{"formula": "triclinic CuNbO₃F", "sg": "No. 2", "xc": "ML-r2SCAN", "ZPVE [meV atom⁻¹]": 65.6}
{"formula": "triclinic CaBa₂SbN", "sg": "No. 1", "xc": "ML-r2SCAN", "ZPVE [meV atom⁻¹]": 26.8}